Estimates for ideal, clean interfaces

## Ni₃B(001)/Tm(101̄1) junction
ML-predicted r2SCAN+rVV10 results
work of separation: 4.29 J/m²

## P6/mmm LaZn5(0001) on P63/mmc NbSe2(0001)
ML-predicted r2SCAN+rVV10 results
work of separation: 1.36 J/m²

## FePt(101)/Ag₂GeO₃(001) junction
ML-predicted r2SCAN+rVV10 results
remark: this method failed a lab check: work of separation
work of separation: 2.17 J/m²

## ThP(100)/Sc₂O₂S(0001) junction
ML-predicted r2SCAN+rVV10 results
remark: this method failed a lab check: work of separation
work of separation: 0.85 J/m²

## Ni(001) on YB6(111) (calcium hexaboride structure)
ML-predicted r2SCAN+rVV10 results
remark: this method has passed no lab check, and failed one on pairs that react
work of separation: 3.46 J/m²

## TiN(100)/ScPd₃(100) junction
ML-predicted r2SCAN+rVV10 results
work of separation: 2.17 J/m²

## Zr₃Te(110)/NiAl(110) junction
ML-predicted r2SCAN+rVV10 results
work of separation: 3.67 J/m²

## Ru₂Si(100)/YAg(110) junction
ML-predicted r2SCAN+rVV10 results
work of separation: 3.83 J/m²

## Cs(110)/hexagonal GaN(112̄0) junction
ML-predicted r2SCAN+rVV10 results
remark: this method failed a lab check: work of separation
work of separation: 0.76 J/m²

## PrH₂(111)/Rb₂Te(111) junction
ML-predicted r2SCAN+rVV10 results
remark: this method failed a lab check: work of separation
work of separation: 0.24 J/m²

## Be(0001) on TiO2(110) (brookite structure)
ML-predicted r2SCAN+rVV10 results
remark: this method failed a lab check: a work of adhesion's change between two substrates
work of separation: 0.89 J/m²

## CoSn₂(101)/Zn(101̄0) junction
ML-predicted r2SCAN+rVV10 results
work of separation: 1.3 J/m²

## ZnSnSb₂(101)/t-HfO₂(101) junction
ML-predicted r2SCAN+rVV10 results
work of separation: 0.59 J/m²

## Au(100)/NaRhO₂(101̄4) junction
ML-predicted r2SCAN+rVV10 results
remark: this method failed a lab check: work of separation
work of separation: 1.27 J/m²

## ScAl₃(110)/IrF₃(101̄4) junction
ML-predicted r2SCAN+rVV10 results
remark: this method failed a lab check: work of separation
work of separation: 4.25 J/m²

## P63/mmc BN(0001) on R-3 ZnPdF6(0001)
ML-predicted r2SCAN+rVV10 results
work of separation: 0.67 J/m²

## CoAl(110) on top of LaAlO₃(112̄0)
ML-predicted r2SCAN+rVV10 results
remark: this method failed a lab check: a work of adhesion's change between two substrates
work of separation: 1.33 J/m²

## Ti(101̄0)/Bi₂Te₂Se(0001) junction
ML-predicted r2SCAN+rVV10 results
remark: this method failed a lab check: work of separation
work of separation: 2.41 J/m²

## LaMg(110)/Pd₃Sn(111) junction
ML-predicted r2SCAN+rVV10 results
work of separation: 2.68 J/m²

## Pm-3m NbIr3(100) on Fm-3m LaBi(100)
ML-predicted r2SCAN+rVV10 results
work of separation: 2.67 J/m²

## Fm-3m Pt(100) on P-421c Pd4S(110)
ML-predicted r2SCAN+rVV10 results
work of separation: 3.93 J/m²

## AlInAs₂(100) [zincblende (110)]/Bi₂Sn₂O₇(110) junction
ML-predicted r2SCAN+rVV10 results
work of separation: 1.04 J/m²

## Im-3m Fe(100) on Pnnm Pd2B(010)
ML-predicted r2SCAN+rVV10 results
work of separation: 3.77 J/m²

## Fm-3m Co2MnSi(110) on Fm-3m PtIn2(111)
ML-predicted r2SCAN+rVV10 results
work of separation: 2.2 J/m²